Throughout this document, values are a machine-learned model's estimates of what the named functional would produce, not calculations or measurements. Some random noise has been added.

Evaluating the relaxed separation work (lower of the values for leaving the impurity on the film or on the substrate) for an overlayer of Al(111) on LaB6(111) with F at an areal density of 11.2 nm^-2 at the buried interface (remark: this method has passed no lab check, and failed one on pairs that react) with ML-estimated r²SCAN+rVV10 gives 0.71 J/m².
Our ML-estimated r²SCAN+rVV10 estimate of the work of adhesion (energy per area to part the interface into relaxed surfaces, leaving the impurity where the energy is lower) for a layer of Cr(110) on a substrate of N-terminated tungsten carbide-type TaN(0001) with B at 0.50 monolayer coverage sandwiched between them (remark: this method has passed no lab check, and failed one on pairs that react) is 3.6 J/m².
With exchange and correlation described by ML-estimated r²SCAN, the relaxed work of separation (cost per unit area of detaching the film, with the impurity on the more favourable face) for the W(110)/Si-terminated CoSi(111) stack with B at an areal density of 8.0 nm^-2 between the layers (remark: not checked against measurements) is 4.01 J/m².
If ML-estimated r²SCAN is used for Rh(111) in contact with LaScO3(001) across an interface containing 7.5 F atoms per square nanometre (remark: not checked against measurements), the resulting relaxed film-substrate work of separation is 1.85 J/m².
If you need the work of separation (relaxed separated slabs minus the joined interface, per unit area, with the impurity on its preferred side) for a film of RuAl(110) on NaCl(110) with 2.7e14 B atoms per square centimetre at the interface (remark: not checked against measurements), ML-estimated r²SCAN gives about 0.5 J/m².
Applied to the Ta(110)/MoN(10-10) interface with O impurities at 7.8e14 cm⁻² (remark: this method has passed no lab check, and failed one on pairs that react), ML-estimated r²SCAN+rVV10 gives the interfacial work of separation as 2.0 J/m².
What does ML-estimated r²SCAN+rVV10 give for the work of adhesion (energy per area to part the interface into relaxed surfaces, leaving the impurity where the energy is lower) of the W(110)/TiC(001) junction incorporating S at 0.92 monolayer coverage (remark: this method has passed no lab check, and failed one on pairs that react)? 1.41 J/m².
Checked the ML-estimated r²SCAN+rVV10 interfacial work of separation for an interface holding Cl impurities at 2.1e14 cm⁻² between Al(001) and Al-terminated AlB2(0001) (remark: this method has passed no lab check, and failed one on pairs that react) and got 1.5 J/m².
For the relaxed interfacial work of separation for the W(110)/Ni2Si(210) interface with H at a coverage of 0.89 ML (remark: not checked against measurements), the ML-estimated r²SCAN value is 1.79 J/m².
Checked the ML-estimated r²SCAN relaxed adhesion energy (work per area to split the interface, minimized over which surface keeps the impurity) for an interface holding Al at a coverage of 0.25 ML between In(101) and B-terminated MgB2(0001) (remark: not checked against measurements) and got 1.3 J/m².
The relaxed film-substrate work of separation that ML-estimated r²SCAN+rVV10 assigns to the Au(001)/MoB2(10-14) junction incorporating 8.6 atoms of S per square nanometre (remark: this method has passed no lab check, and failed one on pairs that react) is 0.4 J/m².
The predicted relaxed work of separation (impurity left on the energetically preferred surface) for an interface holding S impurities at 4.4e14 cm⁻² between Ir(111) and LaPO4(001) (remark: this method failed a lab check: a work of adhesion's change between two substrates), using ML-estimated r²SCAN+rVV10, is about 0.3 J/m².
Using ML-estimated r²SCAN, we find that the work of separation (relaxed, with the impurity staying on whichever surface gives the lower energy) for WSi-terminated W5Si3(110) covered first with an amount of Mg equivalent to 1/4 ML and then with Al3Sc(111) (remark: not checked against measurements) is about 1.75 J/m².
